Ca4AgAl3 in #25 by ML-r2SCAN meta-GGA => reflectance at a wavelength of 550 nm 62.1 %